Surrogate-model predictions

Q: What does ML-r²SCAN+rVV10 give for rhombohedral copper indium oxide (01-12) covered by monoclinic Ni3Sn4(20-1) (remark: this method failed a lab check: work of separation)?
A: The work of separation is 1.1 J/m².

Q: What does ML-r²SCAN+rVV10 give for cubic rubidium chloride (100) covered by cubic erbium antimonide (100) (remark: this method failed a lab check: work of separation)?
A: The work of separation is 0.3 J/m².

Task: estimate the ML-r²SCAN+rVV10 result for tetragonal silver hexafluorotantalate (110) covered by tetragonal niobium tetratelluride (110) (remark: this method failed a lab check: work of separation).
Answer: work of separation 0.3 J/m²

Task: estimate the ML-r²SCAN+rVV10 result for cubic silicon(111) covered by rhombohedral lithium tantalate (11-20).
Answer: work of separation 1.8 J/m²

Task: estimate the ML-r²SCAN+rVV10 result for orthorhombic scandium(III) selenide (001) covered by orthorhombic gadolinium aluminate (001).
Answer: work of separation 1.4 J/m²

Task: estimate the ML-r²SCAN+rVV10 result for cubic yttrium monoselenide (100) covered by cubic LaMg2(100).
Answer: work of separation 1 J/m²

Task: estimate the ML-r²SCAN+rVV10 result for P63/mmc Pm(0001) on Pa-3 RuTe2(100) (remark: this method failed a lab check: work of separation).
Answer: work of separation 2.5 J/m²

Q: What does ML-r²SCAN+rVV10 give for rhombohedral alumina(01-12) covered by cubic TmIn3(110) (remark: this method failed a lab check: work of separation)?
A: The work of separation is 1.2 J/m².

Q: What does ML-r²SCAN+rVV10 give for cubic TmAu(110) covered by cubic V3Ge(110)?
A: The work of separation is 3.4 J/m².

Q: What does ML-r²SCAN+rVV10 give for P4/mbm V3B2(201) on Pm-3m ZrRh3(100)?
A: The work of separation is 5.4 J/m².

Q: What does ML-r²SCAN+rVV10 give for cubic TiIr3(111) covered by cubic palladium(111)?
A: The work of separation is 4.9 J/m².

Q: What does ML-r²SCAN+rVV10 give for tetragonal copper gallium diselenide (101) covered by trigonal SrZn2As2(10-11)?
A: The work of separation is 0.6 J/m².

Task: estimate the ML-r²SCAN+rVV10 result for hexagonal hafnium diboride (0001) covered by cubic tantalum carbide (100).
Answer: work of separation 4.2 J/m²

Q: What does ML-r²SCAN+rVV10 give for Ti-terminated titanium silicon carbide (0001) with a Pt3Sn(111) overlayer (remark: this method has passed no lab check, and failed one on pairs that react)?
A: The work of separation is 5 J/m².

Task: estimate the ML-r²SCAN+rVV10 result for cubic scandium oxide (100) covered by cubic VTc(100) (remark: this method failed a lab check: work of separation).
Answer: work of separation 1.7 J/m²

Q: What does ML-r²SCAN+rVV10 give for Pm-3m HoRh(110) on P-3m1 Co2AlSi2(11-20)?
A: The work of separation is 3.4 J/m².

Task: estimate the ML-r²SCAN+rVV10 result for Cmcm ZrTe5(010) on P63/mmc Ti2AlN(0001).
Answer: work of separation 2.2 J/m²

Q: What does ML-r²SCAN+rVV10 give for tetragonal praseodymium oxytelluride (101) covered by hexagonal thallium(0001) (remark: this method failed a lab check: work of separation)?
A: The work of separation is 0.6 J/m².

Task: estimate the ML-r²SCAN+rVV10 result for trigonal zirconium diselenide (0001) covered by hexagonal rhenium(0001) (remark: this method failed a lab check: work of separation).
Answer: work of separation 1.3 J/m²

Q: What does ML-r²SCAN+rVV10 give for Pnma BaI2(101) on Cmc21 Gd3GaO6(110)?
A: The work of separation is 0.7 J/m².

Task: estimate the ML-r²SCAN+rVV10 result for orthorhombic diniobium carbide (201) covered by cubic holmium monotelluride (100).
Answer: work of separation 2.1 J/m²

Q: What does ML-r²SCAN+rVV10 give for cubic SiC2N4(110) covered by cubic LuIr2(110) (remark: this method failed a lab check: work of separation)?
A: The work of separation is 1 J/m².

Task: estimate the ML-r²SCAN+rVV10 result for cubic gold(111) covered by cubic tantalum(110).
Answer: work of separation 4.1 J/m²

Task: estimate the ML-r²SCAN+rVV10 result for tetragonal zirconium monosulfide (001) covered by hexagonal tantalum diboride (10-12).
Answer: work of separation 2 J/m²

Task: estimate the ML-r²SCAN+rVV10 result for I4/mmm Li2CN2(101) on R3m InSe(0001).
Answer: work of separation 0.3 J/m²

Q: What does ML-r²SCAN+rVV10 give for orthorhombic copper diselenide (010) covered by tantalum nitride (10-10) (P-62m)?
A: The work of separation is 2.6 J/m².

Task: estimate the ML-r²SCAN+rVV10 result for Fm-3m HoAs(100) on R-3c Zr3O(0001).
Answer: work of separation 2.6 J/m²

Task: estimate the ML-r²SCAN+rVV10 result for Mo(110) on C-ended Ti3AlC(001) (antiperovskite structure) (remark: this method has passed no lab check, and failed one on pairs that react).
Answer: work of separation 4.4 J/m²

Q: What does ML-r²SCAN+rVV10 give for tetragonal silver gallium telluride (101) covered by rhombohedral RbDyO2(10-14)?
A: The work of separation is 0.5 J/m².

Task: estimate the ML-r²SCAN+rVV10 result for hexagonal SrAgP(0001) covered by tetragonal iron platinum (100) (remark: this method failed a lab check: work of separation).
Answer: work of separation 2.4 J/m²

Task: estimate the ML-r²SCAN+rVV10 result for orthorhombic Pb2OClF(001) covered by cubic germanium(110).
Answer: work of separation 0.8 J/m²

Q: What does ML-r²SCAN+rVV10 give for orthorhombic cesium lead bromide (010) covered by cubic vanadium nitride (100) (remark: this method failed a lab check: work of separation)?
A: The work of separation is 0.6 J/m².